1. Al10 O19 Ti2 (Cmc21, #36): ML-DFT (r2SCAN) incompressibility 173 GPa
2. DyNbO4 (C2/c): ML-r2SCAN0 static relative permittivity 18.0
3. (001)-oriented Al3 Fe1 La6 surface (P21/m, #11): ML-DFT (r2SCAN) E_surf 0.83 J m⁻²
4. Ni2B on Si(001), with segregated In: ML-DFT (r2SCAN) specific interfacial energy 0.69 J m⁻²
5. ZrZn/c-BN(001) contact: ML-DFT (r2SCAN) specific interfacial energy 2.80 J m⁻²
6. Ca6Lu2SbTe4AsSe2 (Cc): ML-r2SCAN+rVV10 modulus of rigidity 33.9 GPa
7. B2 C16 Sr1 (Cmmm, #65): ML-r2SCAN, quasi-harmonic to first order direction-averaged linear expansion coefficient α_L(300 K) computed with the r2SCAN functional 2.7 10⁻⁶/K
8. amorphous Ge27.3Ba16.7O25.2N30.8: ML-r2SCAN with HSE06's shift (remark: a learned potential made the glass; this method failed a lab check) predicted Tauc gap 2.97 eV
9. PdSe2 monolayer/Pb(111): ML-r2SCAN+rVV10 work of adhesion W_adh for rigid separation 0.48 J m⁻²
10. I-42d CuAlTe2(110) on I-42d AgInSe2(110): ML-r2SCAN+rVV10 with HSE06 band edges valence-band edge of the film above that of the substrate 0.51 eV
11. La0.5Bi0.5AlO3/Ba0.5Sr0.5TiO3 on Ba0.5Sr0.5ZrO3(001): an ML model of a dielectric-dependent hybrid with spin–orbit coupling (remark: this method failed a lab check) conduction-band edge of the second layer above that of the first layer -0.73 eV
12. Ag1 Al2 Pb1 (Fm-3m, #225): ML-DFT (r2SCAN) enthalpy of formation 0.24 eV/atom
13. P41212 Ti5Si4(100) on F-43m LiZnP(110): ML-r2SCAN+rVV10 with HSE06 band edges (remark: this method failed a lab check) electron injection barrier 0.91 eV
14. Mg3 S4 V1 (I4/mmm, #139): ML-DFT (r2SCAN) isotope-pure κ_ph at T = 300 K, averaged over directions (BTE, r2SCAN) 16.4 W/m-K
15. Ca1 Eu1 Te2 (R-3m, #166): ML-r2SCAN+rVV10 enthalpy of formation -1.93 eV/atom
16. 3C-aluminum nitride, Al_N: ML-hybrid DFT (HSE06) (remark: further charges may be stable) ε(+/0) − E_v 3.64 eV
17. Fe3 Mo1 Sc24 Sn8 Zr8 (Pmmm, #47): ML-DFT (r2SCAN) predicted VBM–CBM gap 0.00 eV
18. amorphous Pd92Ta8 oxide: ML-r2SCAN with HSE06's shift (remark: a learned potential made the glass; this method failed a lab check) predicted Tauc gap 3.29 eV
19. Pt3Cr–Al2O3 interface: ML-DFT (r2SCAN) (remark: a learned potential made the glass) work of adhesion W_ad for rigid separation 1.62 J m⁻²
20. Cu3 Pd1 Y4 (Pmm2, #25): ML-DFT (r2SCAN) unscreened plasma frequency 3.62 eV
21. Ca4Pd3Ge (Pmm2), (001) surface: ML-RPBE E_ad of N using RPBE 0.32 eV
22. K3 Nb4 O16 Pu2 Tl3 (P-3m1, #164): ML-DFT (r2SCAN) predicted VBM–CBM gap 0.34 eV
23. (01-12)-oriented divanadium carbide surface (P-3m1, #164): ML-DFT (r2SCAN) work function 3.91 eV
24. Ba5 Ge3 O11 (P-1, #2), Ge_i, in the growth that favours it most: ML-r2SCAN with HSE06 band edges (remark: further charges may be stable) formation energy with the Fermi level at midgap 2.26 eV
25. tin in copper at 700 K: ML-DFT (r2SCAN) ΔG_seg (bulk → GB) -0.61 eV
26. Mg1 O5 W2 (Cmcm, #63): ML-r2SCAN+U and HSE06 static relative permittivity 12.8
27. (001)-oriented Li7 Sn2 surface (Cmmm, #65): ML-DFT (r2SCAN) work function 3.01 eV
28. lanthanum copper oxyselenide (P4/nmm, #129), N_O: ML-DD-RSH-CAM (remark: further charges may be stable) ε(0/−) − E_v 0.22 eV
29. amorphous Sr-Ge-Sc-O (cation ratio Sr:Ge:Sc = 70:20:10): an ML model of a learned potential volumetric mass density 4.24 g/cm3
30. silver sulfide (I4/m, #87): ML-DFT (r2SCAN) electronic part of the relative permittivity at the r²SCAN level 6.29
31. Nb1 O6 Sr2 Tm1 (Fm-3m, #225), V_Sr: ML-r2SCAN with HSE06 band edges (remark: further charges may be stable; 4f levels left out) ε(0/−) − E_v 0.63 eV
32. PbHfO3/KTaxNb1−xO3 (x = 0.5) heterojunction, pseudomorphic on K0.5Na0.5NbO3(001): an ML model of a dielectric-dependent hybrid with spin–orbit coupling (remark: this method failed a lab check) valence-band edge of the first layer above that of the second layer 0.90 eV